Rb2Sr2UO6 (C2/m) by ML-r²SCAN -> mean electron mass 40 electron masses
orthorhombic gadolinium scandium oxide by ML-r²SCAN -> mean electron mass 6 electron masses